Estimated by a model fitted to DFT

polar orthorhombic HfO<sub>2</sub> in Pca2<sub>1</sub>, no. 29, oxygen-site phosphorus paired with hafnium-site lanthanum
functional: surrogate hybrid DFT (HSE06)
binding energy of the complex (isolated defects minus complex) for neutral defects: 2.55 eV